Approximate values: calculated results with some random noise added.

Approximate r²SCAN with HSE06 band edges predicts the p-type Schottky barrier height for crystalline MoPt on amorphous Al2O3 with 2 O/nm² between them (remark: a learned potential made the glass; doubtful) to be about 4.0 eV.
With exchange and correlation described by approximate r²SCAN with HSE06 band edges, the p-type Schottky barrier height for the TiGe2/GaAs (001) interface (remark: this method failed a lab check: a barrier's change between two contacts on one III–V crystal; this method failed a lab check: a barrier's change between two nitrides or other such compounds on Si or Ge) is 1.18 eV.
For a system consisting of TaO2 (110)/KPrS2 (0001) (remark: this method failed a lab check: a barrier's change between two metals on one substrate; 4f levels left out), the approximate r²SCAN+rVV10 with HSE06 band edges p-type Schottky barrier height is 0.45 eV.
The approximate r²SCAN with HSE06 band edges p-type Schottky barrier height for Sc on SiGe(001) is about 0.5 eV.
The approximate r²SCAN with HSE06 band edges value of the p-type Schottky barrier height for a-Al2O3 with a crystalline Nb3Mo overlayer (remark: a learned potential made the glass; doubtful) is 4.06 eV.
Next is the NbRh3/GaAs (110) interface (remark: this method failed its lab check), where approximate r²SCAN with HSE06 band edges puts the p-type Schottky barrier height at about 0.37 eV.
The short answer is that the approximate r²SCAN with HSE06 band edges p-type Schottky barrier height for Ta2Si on ZnO(10-10) (remark: this method failed its lab check) is 3.1 eV.
Applied to the Ir2Si/Si (111) interface, with P segregated at the interface (remark: this method failed its lab check), approximate r²SCAN with HSE06 band edges gives the p-type Schottky barrier height as about 0.73 eV.
Estimated p-type Schottky barrier height for PrMg2 (110)/cubic CdSe (110) (remark: this method failed a lab check: a barrier's change between two metals on one substrate; 4f levels left out) (approximate r²SCAN+rVV10 with HSE06 band edges): about 1.81 eV.
The approximate r²SCAN with HSE06 band edges result for the p-type Schottky barrier height of the Ca3Au/β-Ga2O3 (001) interface (remark: this method failed its lab check) is 3.7 eV.
With exchange and correlation described by approximate r²SCAN with HSE06 band edges, the p-type Schottky barrier height for the YSe/SiGe (110) interface (remark: this method failed its lab check) is -0.10 eV.
